{"formula": "KPaSe3", "sg": "P63/mmc", "xc": "ML-HSEsol", "estimated E_gap [eV]": 1.5}